In place of calculations or measurements, all entries below give a machine-learned model's estimate of what the named method would yield. Some random noise has been added.

Estimated Eb for neutral pair from neutral constituents (positive means attraction) for a nearest-neighbor La_Si–Nb_i pair in zinc-blende Si0.5Ge0.5 (#216, modeled as an ordered alloy) (ML-predicted HSE06): 2.3 eV.
For the full dissociation energy (cost of separating the cluster into a vacancy and individual dopants, all neutral) for the dopant-decorated vacancy MgBi2V in diamond-cubic Ge, the ML-predicted HSE06 value is 4.95 eV.
The ML-predicted HSE06 value of the trapping energy (energy released when the neutral cluster binds one more neutral interstitial) for one Ru atom in an interstitial position attached to a vacancy decorated with four Sb on adjacent substitutional sites in Ge (germanium) is 1.4 eV.
This section concerns the complex formed when one Ag atom in an interstitial position joins the InV cluster in Si, whose interstitial binding energy (relative to the existing neutral cluster and a distant neutral interstitial, positive if bound) in ML-predicted HSE06 is 3.6 eV.
Result for Cu_i-Se_Ge in α-Ge, ML-predicted HSE06 level, binding energy (isolated defects minus complex) for neutral defects: 0.5 eV.
The cluster binding energy (isolated neutral vacancy and dopants minus the neutral cluster) obtained with ML-predicted HSE06 for the vacancy-centred Te2Zn2V cluster in α-germanium is about 6.96 eV.
System: a complex of a vanadium substitutional and Zr at an interstitial site in Si-I; functional: ML-predicted HSE06; binding energy E$_b$ for neutral pair from neutral constituents (> 0 is attractive): 1.70 eV.
This section concerns a H–Ni defect pair (HSi–NiSi) in zincblende Si₀.₅Ge₀.₅ (chemically ordered alloy), whose binding energy of the complex (neutral pair from neutral constituents, positive means attraction) in ML-predicted HSE06 is 0.6 eV.
For a system consisting of C at an interstitial site held at a vacant site bordered by one B in substitutional positions in diamond-cubic Ge (Fd-3m), the ML-predicted HSE06 sequential binding energy (energy with which the preformed neutral cluster holds one further neutral interstitial) is 4.52 eV.
ML-predicted HSE06 Eb (positive if bound) for neutral pair from neutral constituents for a pair made of gold at the silicon position and scandium at the germanium position in zinc-blende SiGe (F-43m, ordered alloy): about 1.50 eV.
In this work, the cumulative binding energy for the SAs2V cluster in diamond cubic silicon (remark: all defects neutral) at the ML-predicted HSE06 level is about 5.7 eV.
Using ML-predicted HSE06, we find that the binding energy E_b (neutral pair from neutral constituents, positive means attraction) for a complex of a substitutional phosphorus atom and a substitutional cobalt atom in α-germanium is 1.6 eV.
The entry for B on Si's site next to interstitial Ti in diamond cubic Si (Fd-3m) records the ML-predicted HSE06 binding energy (positive if they attract) (between neutral defects) as 1.84 eV.
Estimated association energy (neutral defects, positive if bound) for the (Na$_{\mathrm{i}}$–In$_{\mathrm{Ge}}$) defect complex in diamond-cubic germanium (ML-predicted HSE06): 1.1 eV.
Here the binding energy (neutral pair from neutral constituents, energy cost of separating the pair) for a pair made of the lithium interstitial and a substitutional zirconium impurity at the silicon site in zinc blende Si0.5Ge0.5 (ordered alloy) is given by ML-predicted HSE06 as about 1.2 eV.
The entry for barium incorporated on the silicon sublattice paired with manganese incorporated on the silicon sublattice in zinc-blende Si₀.₅Ge₀.₅ (an ordered alloy) records the ML-predicted HSE06 binding energy (positive if they attract) (between neutral defects) as about 0.83 eV.
